# Neural-network predictions for materials that may not exist (not calculations)

1. Cs2AlAs [I-42d]: ML-r2SCAN direction-averaged phonon thermal conductivity of the isotopically pure crystal at 300 K from the Boltzmann transport equation with r2SCAN 0.4 W/mK
2. K2 O5 Ti2 [C2/m, No. 12], temperature: 300: ML-r2SCAN direction-averaged phonon thermal conductivity of the isotopically pure crystal at 300 K from the Boltzmann transport equation with r2SCAN 2.6 W/mK